# Neural-network predictions (not first-principles results)

| formula | space group | case | method | remark | result |
|---|---|---|---|---|---|
| Al2MgLa2 | Cmmm, no. 65 | - | ML-DFT-r2SCAN | - | predicted energy gap 0.00 eV |
| AlAs0.625P0.375/Zn0.0625Mg0.9375S, strained to Ge (110) | - | - | ML-HSE06 + SOC | this method failed a lab check | CBO (Zn0.0625Mg0.9375S relative to AlAs0.625P0.375) 0.29 eV |
| InGa2As3 | C2 | As migration by the interstitial mechanism, path: the easiest | ML-r2SCAN+rVV10 on a learned potential's paths | - | migration barrier Em 0.52 eV |
| C3H2AgN3O3 | P2_1/c, no. 14 | - | ML-r2SCAN+rVV10 | - | predicted energy gap 2.49 eV |
| amorphous SiO2/HfO2 with a mixed-oxide dipole layer (50% Mo, 50% Y) | - | - | ML-DFT-r2SCAN | a learned potential made the glass; this method failed a lab check; the HfO2 is largely crystalline | threshold voltage shift -0.257 V |
| BaMoO4(112) [I4_1/a]/RbCl(100) [Fm-3m], fit 2 | - | - | ML-r2SCAN+rVV10 | this method failed a lab check | interfacial work of separation 0.43 J/m2 |
| Hg2Zn2Ag2Tl3NaS10 | C222, no. 21 | (100) surface | ML-DFT-r2SCAN | - | surface energy 0.32 J/m2 |
| Zn0.1875Mg0.8125Se0.6875Te0.3125/In0.4375Al0.5625Sb, strained to In0.5Al0.5As (001) | - | - | ML-HSE06 + SOC | this method failed a lab check | VBO (Zn0.1875Mg0.8125Se0.6875Te0.3125 relative to In0.4375Al0.5625Sb) -1.80 eV |
| La2FeGaO6 | Pccn | neutral O vacancy, O-rich | ML-r2SCAN+U | - | E_f 4.87 eV |
| melt-quenched amorphous Ga0.96Ti0.04O0.82N0.46 | - | - | an ML model of a learned potential | - | density ρ 4.44 g/cm³ |
| hexagonal antiperovskite BiBa3N | - | (10-11) surface, from the bulk band edges | ML-DFT-HSE06 | - | IP 2.53 eV |
| Bi2GeS4 | Pnma | (102) surface, from the bulk band edges | ML-DFT-HSE06 | - | IP 5.59 eV |
| melt-quenched amorphous Si0.77La0.23O0.68N0.8 | - | - | ML-r2SCAN+rVV10 | a learned potential made the glass | ΔEf -2.10 eV/atom |
| zinc monoarsenide | Pbca, no. 61 | As-site Cr | ML-r2SCAN with HSE06 band edges | further charges may be stable | transition level ε(0/−) measured from the VBM 0.37 eV |
| In2ZnSiN4 | P2_1, no. 4 | - | ML-DFT-r2SCAN | - | isotopically pure average lattice thermal conductivity at 300 K (r2SCAN, BTE) 30.2 W/(m K) |
| PtGe/CdZnTe2(001) interface | - | - | ML-DFT-r2SCAN | - | interfacial energy σ 0.80 J/m2 |
| melt-quenched amorphous Se56La26P18 | - | - | ML-r2SCAN+rVV10 | a learned potential made the glass | E 35.5 GPa |
| orthorhombic perovskite-type LaScO3(100)/W(110) interface | - | - | ML-r2SCAN+rVV10 with HSE06 band edges | - | electron Schottky barrier 1.74 eV |
| TiTeO5 | C2/c, no. 15 | - | ML-DFT-HSE06 | - | formation energy from the elements -1.83 eV/atom |
| Ni7Yb3B2 | P6_3/mmc, no. 194 | (0001) surface | ML-DFT-r2SCAN | - | Ead of S using r²SCAN -2.90 eV |
| bilayer of SrCl2O4 | - | - | ML-r2SCAN+rVV10 | this method failed a lab check | work of adhesion 0.317 J/m2 |
| potassium metasilicate | P6_3/mcm, no. 193 | - | ML-DFT-r2SCAN | - | mh* 3.3 m_e |
| Zn3CaO4 | Cm, no. 8 | O-site N | ML-DFT-HSE06 | further charges may be stable | transition level ε(0/−) measured from the VBM 1.66 eV |
| iron(III) tantalate | C2/m, no. 12 | - | ML-r2SCAN+U and HSE06 | - | ε∞ 4.47 |
| C10H8Hg2N6S4 | C2/m | - | ML-DD-r2SCANH | - | predicted energy gap 4.67 eV |
| Ir2P(110) [Fm-3m]/CuInTe2(110) [I-42d] | - | - | ML-r2SCAN+rVV10 with HSE06 band edges | this method failed a lab check | electron Schottky barrier 0.30 eV |
| melt-quenched amorphous Al35Te26As24In15 | - | - | ML-r2SCAN+rVV10 | a learned potential made the glass | ΔEf -0.40 eV/atom |
| KScIr5Ge2 | P4/mmm | - | ML-DFT-r2SCAN | - | formation energy from the elements -0.36 eV/atom |
| FePd(001) [P4/mmm]/CrO2(110) [P4_2/mnm] | - | - | ML-r2SCAN+rVV10 | this method failed a lab check | interfacial work of separation 3.88 J/m2 |
| CoLiRb2H6 | P-3m1, no. 164 | - | ML-r2SCAN+rVV10 | - | formation energy from the elements -0.36 eV/atom |
| Zn0.1875Cd0.8125Se/Zn0.125Mg0.875Se, strained to InP (001) | - | - | ML-HSE06 + SOC | this method failed a lab check | CBO (Zn0.125Mg0.875Se relative to Zn0.1875Cd0.8125Se) 1.08 eV |
| Al3CuO5 | C2/m, no. 12 | - | ML-r2SCANh | - | static dielectric constant ε0 8.9 |